A fitted model's guesses (not first-principles results).

Calculations on Ge2S3 in R-3 with ML-r2SCAN yield a polaron effective mass m*p (electron) of 1.6 m0.